A machine-learned model estimated all of the following values to approximate the stated functional; they are not calculations or measurements. Some random noise has been added.

The value we adopt for the ML-estimated DFT-HSE06 association energy for neutral defects (isolated defects minus complex) of Sn-site Au complexed with Sn-site P (AuSn–PSn) in α-stannous oxide is 1.1 eV.
Evaluating the binding energy Eb (energy cost of separating the pair) for neutral defects for the (C_O–Sb_Zn) defect complex in OZn with ML-estimated DFT-HSE06 gives 3.6 eV.
We consider a nearest-neighbor Be_{Sn}–Li_{i} pair in rutile SnO2 (P42/mnm), for which the ML-estimated DFT-HSE06 pair binding energy for neutral defects (positive if bound) is 3.8 eV.
ML-estimated DFT-HSE06 | the Re_Hf–Ti_i pair in Hf1 O2 (Pca21) | E_b (neutral pair from neutral constituents, energy cost of separating the pair) | 5.4 eV
Going by ML-estimated DFT-HSE06, the E_bind (energy released on pairing) for neutral defects for a Zr_Be-Coᵢ pair in wurtzite BeO (P6₃mc, No. 186) should be 0.1 eV.
What does ML-estimated DFT-HSE06 give for the binding energy of single-layer tungsten diselenide containing an adsorbed Ta atom and Zr on the W sublattice as nearest neighbours (remark: all defects neutral)? 1.8 eV.
[ML-estimated DFT-HSE06] The pair binding energy (neutral charge states, negative if unbound) for the nearest-neighbour configuration of an adsorbed Cr atom and Be on the W sublattice in single-layer tungsten diselenide is 3.7 eV.
According to ML-estimated DFT-HSE06, the binding energy (positive if they attract) (between neutral defects) for a fluorine–chlorine defect pair (F<sub>i</sub>–Cl<sub>i</sub>) in bixbyite In<sub>2</sub>O<sub>3</sub> (Ia-3, #206) equals 1.83 eV.
In the case of a calcium–fluorine divacancy (V_Ca–V_F) in cubic CaF2, the binding energy (positive if they attract) (between neutral defects) from ML-estimated DFT-HSE06 is 6.1 eV.
Note that the ML-estimated DFT-HSE06 defect binding energy (pair and separate parts all uncharged, positive means bound) for the La-on-Mo substitution adjacent to substitutional Sb on the S site in single-layer molybdenum disulfide is about 0.4 eV.
The ML-estimated DFT-HSE06 binding energy Eb (isolated defects minus complex) for neutral defects for As on Zr's site next to interstitial vanadium in monoclinic ZrO2 (P21/c) is 2.6 eV.
Entry for the complex formed by interstitial Sc and O-site N in tetragonal GeO<sub>2</sub>: ML-estimated DFT-HSE06 binding energy of the complex (positive if bound) for neutral defects = 3.14 eV.
ML-estimated DFT-HSE06 | the niobium-hafnium pair (Nbᵢ–Hf_Al) in corundum (Al₂O₃) | complex binding energy (neutral defects, positive if bound) | about 0.9 eV
Modelling an As_S-Al_i pair in zinc-blende ZnS with ML-estimated DFT-HSE06, one finds that the pairing energy for neutral defects (positive if bound) is about 4.4 eV.
The complex binding energy (sum of the two neutral formation energies minus that of the neutral pair) obtained with ML-estimated DFT-HSE06 for the V_W defect with Mo on the W sublattice as its nearest neighbour in single-layer tungsten disulfide is about 0.5 eV.
Note on Pt_i-S_O in cuprite (dicopper oxide): binding energy E_b (positive if bound) for neutral pair from neutral constituents with ML-estimated DFT-HSE06 is 0.8 eV.
